{"compound": "cubic Ni₃S₄Ti", "space_group": "P4̄3m", "method": "ML-r2SCAN+rVV10", "remark": "without LO-TO splitting", "highest optical phonon frequency at Γ [1/cm]": 444}